Rough figures, taken from calculations and perturbed at random.

For the Sc-S pair (ScSi–SC) in 4H-SiC, the approximate hybrid DFT (HSE06) E$_{bind}$ for neutral pair from neutral constituents (positive if bound) is 3.60 eV.
Approximate r2SCAN+rVV10 interfacial work of separation for R-3m SrZrN2(10-14) on Fm-3m CaO(100): 1.5 J m-2.
Estimated E$_{bind}$ for Ge$_\text{Si}^{0}$ + v$_\text{Si}^{2-}$ → (Ge$_\text{Si}$-v$_\text{Si}$)$^{2-}$ (positive if bound) for the vacancy-Ge pair (VSi–GeSi) in alpha-quartz SiO$_2$ (remark: Ge_Si–v_Si(-2) can rearrange into a lower defect; Ge_Si–v_Si(-2) may not be converged; Ge_Si–v_Si can rearrange into a lower defect; the host may rearrange around v_Si(-2)) (approximate DFT (r2SCAN)): 0.65 eV.
Method: approximate DFT (r2SCAN); property: Q (diffusion); structure: diffusion of the In$_\text{Nb}$-v$_\text{Nb}$ complex in bcc Nb; value: about 3.43 eV.
The metastable E$_{CBM}$ - E(+/0) that approximate hybrid DFT (HSE06) assigns to the Ta-F pair (TaHf–FO) in HfZrO$_4$ (Pc, no. 7, chemically ordered alloy) is 0.5 eV.
With exchange and correlation described by approximate r2SCAN+rVV10 with HSE06 band edges, the conduction band offset ΔE$_c$ (positive if lower in Ca$_4$Sb$_2$O) for a CuBSe$_2$(101)/Ca$_4$Sb$_2$O(001) stack is 0.64 eV.
Estimated metastable E$_{CBM}$ - E(3-/4-) for the H-vacancy pair (H$_\text{i}$–v$_\text{Y}$) in C-type Y$_2$O$_3$ (approximate hybrid DFT (HSE06)): about 1.42 eV.
System: S migration by the vacancy mechanism in GeO2 (P42/mnm, rutile, on O's site, paired with a vacancy of O, charge 0); functional: approximate DFT (r2SCAN); three-dimensional migration energy: about 3.62 eV.
The approximate DFT (r2SCAN) prediction for the average segregation energy per defect of a (10-11) GB in Ru with O inserted in interstice 3 is -0.96 eV.
Next is monolayer Mo$_{0.25}$W$_{0.75}$Se$_2$ stacked on monolayer PtSTe, where approximate r2SCAN+rVV10 with HSE06 band edges puts the conduction band offset ΔE$_c$ (positive if lower in PtSTe) at 0.44 eV.
For a system consisting of Be substituting for Ga or In at the In$_{0.5}$Ga$_{0.5}$As/InP(001) interface (2D concentration of 0.72×10¹⁴ atoms per cm²), the approximate DFT (r2SCAN) segregation energy from bulk In$_{0.5}$Ga$_{0.5}$As is about 0.04 eV.
Note on diffusion of the Sn$_\text{Hf}$-v$_\text{Hf}$ complex in polar orthorhombic HfO$_2$ (charge state -4) (remark: The r2SCAN search in the smaller supercell gave a path whose top lies 0.5 eV above this path's highest saddle in that same cell; The r2SCAN search in 96 sites also met a path whose top is at only about 2.2 eV): highest TS energy among impurity hops with approximate DFT (r2SCAN) is about 2.5 eV.
The approximate DFT (r2SCAN) highest TS energy among impurity hops for Si migration by the vacancy mechanism in GaP (F-43m, zinc-blende, on Ga's site, paired with a vacancy of Ga, charge -2) is about 2.5 eV.
Going by approximate DFT (r2SCAN), the migration energy in the (0 0 1) plane for migration of the Ge interstitial in bulk 2H-WS$_2$ (charge state +2) (remark: r2SCAN's barrier changed by -0.18 eV from the smaller supercell to the larger, so it may not be converged in the cell's size) should be 1.0 eV.
Note that the approximate r2SCAN+rVV10 with HSE06 band edges n-type barrier height for Si$_3$Ge(110) [diamond structure (100)] contacted by PtAl(100) (remark: this method failed a lab check: a barrier's change between two metals on one substrate) is 0.54 eV.
Note that the approximate DFT (r2SCAN) E(-/2-) - E$_{VBM}$ for the vacancy-O pair (VB–ON) in c-BN is 2.71 eV.
